ML estimates for possibly hypothetical materials.

According to ML-DFT-r2SCAN, Te/O site exchange in O1 Te2 Y2 [No. 71] (charge: 0) has an energy to exchange two nearby atoms of 4.6 eV.
At the ML-DFT-r2SCAN level, amorphous SiO2/HfO2 with an oxide layer of 75% Y and 25% Dy (remark: a learned potential made the glass; this method failed a lab check; the HfO2 is largely crystalline) shows a threshold shift of -0.39 V.
According to ML-r²SCAN, quasi-harmonic to first order, C1 Fe1 Ga1 Ti1 [No. 164] has a mean linear thermal expansion at 300 K by r2SCAN of 9 10⁻⁶/K.
At the ML-DFT-r2SCAN level, Ge1 O2 Zr2 [No. 51] (remark: without LO-TO splitting) shows a highest zone-center phonon frequency of 538 cm-1.
At the ML-DFT-r2SCAN level, the (010) surface of TaW2Co2AgB3 [Amm2] shows a surface energy of 2.3 J/m2.
According to ML-DFT-r2SCAN, a-SiO₂/a-HfO₂ (oxide layer: 75% Mg + 25% Mo) (remark: a learned potential made the glass; this method failed a lab check; the HfO2 is largely crystalline) has a threshold shift of -0.28 V.
At the ML-DFT-r2SCAN level, the neutral Ni vacancy (V_{Ni}) in Ca1 Ni2 [No. 227] (Ni-rich chemical potentials) shows a formation energy of 1.0 eV.
According to ML-DFT-r2SCAN, Au3 Pd4 [No. 166] has a shear modulus of 41 GPa.